Estimates from a network trained on simulations (not simulated directly).

ML-r2SCAN run on ZrCr5As3 (space group P21/m) finished: elastic constant (C33) = 191 GPa
ML-r2SCAN shifted to the HSE06 gap run on La2O2Se (space group P63/mmc) finished: onset of direct absorption at 1 per μm = 3.62 eV